Predictions of a model fitted to DFT for real and hypothetical materials (not calculations).

formula	symmetry	system	method	remark	result
Ag	P6_3/mmc, #194	P at infinite dilution	ML-r²SCAN	-	heat of solution from its element 0.68 eV
VTe2/Bi2Te3 monolayer junction	-	-	ML-r²SCAN+rVV10 with HSE06 band edges	this method failed a lab check	electron barrier -0.18 eV
melt-quenched amorphous Si21.1Al15.7B4.6O30.5N28.1	-	-	ML-r²SCAN+rVV10	a learned potential made the glass	Young's modulus 164 GPa
melt-quenched amorphous La-Ti-Hf-O (cation ratio La:Ti:Hf = 55:29:16)	-	-	ML-r²SCAN+rVV10	a learned potential made the glass	Young's modulus 96 GPa